According to ML-r2SCAN+rVV10, bilayer NiAsSe3 (remark: this method failed a lab check) has a work of separation of 0.311 J/m2. At the ML-HSE06 level, W3Bi2O12 (Pbcn) shows an estimated energy gap of 4.69 eV. According to ML-r2SCAN, Sc2TeSe2 (Immm) (at a temperature of 300 K) has an isotopically pure lattice thermal conductivity of 6.0 W/m·K. According to ML-r2SCAN+rVV10, SnCaLi2Te4 (I-42m) has a hole effective mass of 0.68 m_e.